Provenance: each value below was estimated by a machine-learned model emulating the named method, and none was calculated or measured. Some random noise has been added.

The relaxed interfacial work of separation for Pb(111) deposited over F impurities at 8.2e14 cm⁻² on RuB2(110) (ruthenium diboride structure) (remark: not checked against measurements), according to ML-r2SCAN, is about 0.0 J/m2.
Result for Nb2O5(111) (B-type pentoxide structure) covered first with 6.0 H atoms per square nanometre and then with Mo(110) (remark: not checked against measurements), ML-r2SCAN level, impurity-modified work of separation: 0.88 J/m2.
The relaxed work of separation obtained with ML-r2SCAN+rVV10 for Cd(0001) on B-ended aluminium diboride-type ScB2(11-21) with 13.1 atoms/nm² of N where the two meet (remark: this method has passed no lab check, and failed one on pairs that react) is 0.96 J/m².
At the ML-r2SCAN+rVV10 level, the interfacial work of separation (both surfaces relaxed, impurity retained by the one that binds it more strongly) for the AgMg(110)/CuAl2-type W2B(101) interface after the addition of 2.5 atoms/nm² of N (remark: this method has passed no lab check, and failed one on pairs that react) is 2.7 J/m2.
The ML-r2SCAN+rVV10 functional places the relaxed work of adhesion for TiN(001) deposited over H at a coverage of 0.61 ML on C-ended ζ-Fe2N-type W2C(110) (remark: this method has passed no lab check, and failed one on pairs that react) at 0.9 J/m².
Applied to the NiAl(110)-on-fluorite-type CoSi2(110) interface carrying Cl at 1/3 monolayer coverage (remark: this method has passed no lab check, and failed one on pairs that react), ML-r2SCAN+rVV10 gives the separation energy per unit area (after relaxation, impurity kept on the side that minimizes the energy) as about 0.56 J/m2.
The value we adopt for the ML-r2SCAN relaxed separation work of an overlayer of Cr(110) on NiGe(011) (MnP structure) with 9.8 atoms/nm² of B at the buried interface (remark: not checked against measurements) is 3.2 J/m².
In ML-r2SCAN, the interfacial work of separation associated with Sc(0001) on In2O3(110) (bixbyite structure) with 12.4 atoms/nm² of O where the two meet (remark: not checked against measurements) is about 4.6 J/m².
Question: For Ni(111) in contact with fluorite-type BaF2(111) across an interface containing 13.7 atoms of O per square nanometre (remark: not checked against measurements), what is the relaxed work of separation (impurity left on the energetically preferred surface) in ML-r2SCAN? Answer: 0.5 J/m².
For the interfacial work of separation (both surfaces relaxed, impurity retained by the one that binds it more strongly) for the Sn(100)/β-YF3-type YF3(010) stack with 1.25 ML of H between the layers (remark: this method failed a lab check: a work of adhesion's change between two substrates), the ML-r2SCAN+rVV10 value is 0.38 J/m2.
The table lists the ML-r2SCAN+rVV10 work of separation for the Ni(111)/rock salt-type VN(110) interface after the addition of 1.0e15 atoms/cm² of Cl (remark: this method has passed no lab check, and failed one on pairs that react) as 1.1 J/m².
